Cs2Ir9Cr7Sb2 in P4/nmm by ML-r2SCAN+rVV10 -> estimated band gap E$_g$ 0.00 eV
amorphous Zn$_{0.42}$Ge$_{0.4}$Sn$_{0.18}$O$_{1.58}$ by ML-r2SCAN+rVV10 (remark: a learned potential made the glass) -> elastic modulus 88 GPa
monolayer GeS on Sn(100) by ML-r2SCAN+rVV10 -> work of adhesion W$_{adh}$ for rigid separation 0.47 J/m²
In$_3$PO$_6$ in Cmc2$_1$ by ML-r2SCAN+U -> bulk modulus B 76 GPa